Learned estimates of DFT results for real and hypothetical materials (not calculations)

With ML-r2SCAN+rVV10, we obtain for Pt(001) on Ta-ended Ta2N(10−11) (ε-Fe2N structure) (remark: this method failed a lab check) an interface separation energy of 5.95 J m-2.
Calculations on the (110) surface of BaTiYRu4Si4 (Cmmm) with ML-r2SCAN yield an E_vac − E_F of 3.31 eV.
With ML-r2SCAN, quasi-harmonic to first order, we obtain for GaK₂O₁₀Sb₃ (No. 43) a mean linear thermal expansion coefficient at 300 K from r2SCAN of 8.1 ×10⁻⁶ K⁻¹.
With ML-r2SCAN+rVV10, we obtain for SnSe(010) (Cmcm) with a SiC(100) (F4̄3m) overlayer (remark: this method failed a lab check) a work of separation per unit area of 2.42 J m-2.
With ML-r2SCAN+rVV10, we obtain for the (0001) facet of S₆TiZr₂ (No. 147) an IP of 6.60 eV.
Calculations on CsF₁₄KMg₂Zr₂ (No. 147) with ML-PBE0 (remark: without LO-TO splitting) yield a highest-frequency Γ mode without LO–TO splitting of 616 cm-1.
With ML-r2SCAN+rVV10 with HSE06 band edges, we obtain for CuAu(101)/HfO₂(210) (polar orthorhombic hafnia type) a Schottky barrier height for electrons of 2.97 eV.
Calculations on bilayer YAgP2Se6 with ML-r2SCAN+rVV10 (remark: this method failed a lab check) yield a separation energy per unit area of 0.249 J m-2.
Calculations on the S(O) defect in Bi₂O₃ (No. 114) with ML-DD-RSH-CAM (remark: further charges may be stable) yield a charge-state transition level (+/0) referenced to the VBM of 1.44 eV.
Calculations on TbAl3 (R-3m) with ML-r2SCAN yield a modulus of rigidity (G) of 60 GPa.
With ML-r2SCAN+rVV10, we obtain for Bi₃Cl₂₄EuPrYb₃ (No. 146) (remark: 4f levels left out) a predicted band gap E_g of 0.22 eV.
With ML-r2SCAN+rVV10 with HSE06 band edges, we obtain for a H-phase Ti₂AlN(0001)/antifluorite Na₂Te(111) Schottky contact (remark: this method failed a lab check) a Schottky barrier height for electrons of -0.14 eV.
Calculations on a HgMgSe (Hg content 6.25%)/MgSe heterostructure on a (110) InP substrate with ML-HSE06+SOC (remark: this method failed a lab check) yield a valence band offset ΔE_v (positive if lower in the second layer) of 0.19 eV.
With ML-r2SCAN, we obtain for a crystalline NbRe/HfO₂ gate stack, with 2 interfacial O atoms per nm² (remark: a learned potential made the glass) an ideal work of separation with unrelaxed surfaces of 3.14 J m-2.
With ML-r2SCAN+rVV10, we obtain for Pd(111)/rock salt-type HfC(001) (remark: this method failed a lab check) an interface separation energy of 3.27 J m-2.
Calculations on the V(Ni)× defect in Ca₂Ir₃NiSn₄ (No. 115) (nickel-rich environment) with ML-r2SCAN yield an E_form of 0.56 eV.
Calculations on tetragonal InGaP₂(112) [zincblende (110)] with a rhombohedral Sr₂NBr(101̄1) overlayer with ML-r2SCAN+rVV10 (remark: this method failed a lab check) yield a work of separation per unit area of 0.54 J m-2.
With ML-r2SCAN+rVV10 with HSE06 band edges, we obtain for a TiO₂(112) (I4₁/amd)/cubic perovskite SrMnO₃(111) stack a valence band offset ΔE_v (positive if lower in the substrate) of -0.85 eV.
Calculations on the (100) facet of BCa₆H₃Mn₈Na₂O₄₅Ti₁₅ (No. 1) with ML-r2SCAN+U yield a γ_surf of 1.07 J m-2.
Calculations on GaMoO₆Sn (No. 102) with ML-r2SCAN+U and HSE06 yield a static dielectric constant ε_0 of 25.6.
Calculations on I₆Pb₂RbTl (No. 146) with ML-r2SCAN+rVV10 yield a m_h of 0.60 m_e.
With ML-r2SCAN, we obtain for the (101̄1) facet of Ag₂HfO₈P₂ (No. 147) an IP of 6.79 eV.
Calculations on La6Ni2Pb2O13 (Ima2) with ML-r2SCAN+U (remark: without LO-TO splitting) yield a highest-frequency Γ mode without LO–TO splitting of 607 cm-1.
Calculations on the a-SiO₂/a-HfO₂ heterostructure with a ternary oxide interlayer of 75 cation% Pb and 25 cation% Eu with ML-r2SCAN (remark: a learned potential made the glass; this method failed a lab check; the HfO2 is largely crystalline) yield a ΔV_th of -0.800 V.